crystal & symmetry & system & theory & result \\
\hline
RbP3O8 & Pc, monoclinic & (010) face & ML-DFT-r2SCAN & E_surf 0.48 J/m^2 \\
ZrPt5 & C2/m, monoclinic & - & ML-r2SCAN+rVV10 & shear modulus 93 GPa \\